Surrogate-model predictions

InGaZnO₄ (space group P2/m), Ti_Ga–Va_Ga pair, long-range-ordered alloy by ML-predicted HSE06 (remark: shallow levels aren't counted) → transition level above valence band (+1/-1) 1.28 eV
HfZrO₄ (space group Pc), Ga_O–La_Zr pair, long-range-ordered alloy by ML-HSE06 (remark: shallow levels aren't counted) → transition level above valence band (+4/+2) 2.36 eV
β-Ga2O3 (space group C2/m), As on O's site next to Li on Ga's site by ML-estimated HSE06 (remark: shallow levels aren't counted) → transition level above valence band (-1/-2) 3.41 eV
diamond cubic Si (space group Fd-3m), interstitial Co next to interstitial N by ML-HSE06 → binding energy (positive if they attract) (Co_i(+1) + N_i(0) → Co_i–N_i(+1)) 0.89 eV
Ge, Va_Ge–Crᵢ pair by ML-estimated HSE06 → binding energy (positive if they attract) (between neutral defects) 2.91 eV
cubic ZnS, Ga_Zn–Oᵢ pair by estimated HSE06 → binding energy (positive if they attract) (Ga_Zn(+1) + O_i(0) → Ga_Zn–O_i(+1)) 0.19 eV
TiO2 (space group I41/amd), Se migration by the interstitial mechanism, anatase, charge +4 by ML-predicted r2SCAN → migration barrier 1.68 eV
bromellite (BeO), Ga_O–Y_Be pair by ML-HSE06 (remark: shallow levels aren't counted) → transition level above valence band (+6/+4) 0.4 eV
tetragonal rutile SnO₂, Be_Sn–In_Sn pair by ML-estimated HSE06 (remark: shallow levels aren't counted) → transition level above valence band (-1/-2) 1.63 eV
ZnO, La_Zn–Mg_Zn pair by ML-HSE06 → binding energy (positive if they attract) (La_Zn(+1) + Mg_Zn(0) → La_Zn–Mg_Zn(+1)) 0.02 eV
4H-SiC (space group P6₃mc), Al_C–Sn_Si pair by surrogate HSE06 → binding energy (positive if they attract) (Al_C(0) + Sn_Si(0) → Al_C–Sn_Si(0)) 0.13 eV
rutile GeO2 (space group P42/mnm), N on O's site next to interstitial Na by surrogate HSE06 (remark: shallow levels aren't counted) → transition level below conduction band (+6/+4) 3.64 eV
theta-Al2O3 (space group C2/m), C on Al's site next to Ti on Al's site by ML-HSE06 (remark: shallow levels aren't counted) → transition level above valence band (-1/-2) 5.7 eV
AlN, Niᵢ–Niᵢ pair by surrogate HSE06 (remark: shallow levels aren't counted) → transition level below conduction band (0/-1) 0.15 eV
GaP, Se_P–Va_Ga pair by ML-predicted HSE06 → binding energy (positive if they attract) (Se_P(+1) + v_Ga(-3) → Se_P–v_Ga(-2)) 1.75 eV
monoclinic HfO2 (space group P21/c), Ta on Hf's site next to interstitial Cu by ML-estimated HSE06 → binding energy (positive if they attract) (Ta_Hf(0) + Cu_i(-1) → Ta_Hf–Cu_i(-1)) 0.52 eV
tetragonal SrTiO₃ (space group I4/mcm), In_Sr–Cᵢ pair by ML-estimated HSE06 → binding energy (positive if they attract) (In_Sr(+1) + C_i(+2) → In_Sr–C_i(+3)) 0.69 eV
cubic In₂O₃, Va_O–Cᵢ pair by ML-predicted HSE06 (remark: shallow levels aren't counted) → transition level above valence band (+4/+2) 1.46 eV
zinc-blende GaAs (space group F-43m), F on As's site next to interstitial Li by ML-HSE06 → binding energy (positive if they attract) (between neutral defects) 0.67 eV
cubic Y₂O₃, Ba_Y–Ge_Y pair by ML-HSE06 → binding energy (positive if they attract) (Ba_Y(-1) + Ge_Y(+1) → Ba_Y–Ge_Y(0)) 0.75 eV
hexagonal BN, interstitial potassium (Kᵢ) diffusion, charge state +1 by ML-estimated r2SCAN → migration barrier 0.28 eV
hexagonal La₂O₃, Hf_La–Mg_La pair by surrogate HSE06 → binding energy (positive if they attract) (Fermi level at the conduction band's bottom) 0.24 eV
CdTe, P_Te–Sn_Cd pair by ML-predicted HSE06 (remark: shallow levels aren't counted) → transition level above valence band (+1/-1) 1.2 eV
sinoite (Si₂N₂O), F_O–Se_O pair by surrogate HSE06 → binding energy (positive if they attract) (between neutral defects) 0.29 eV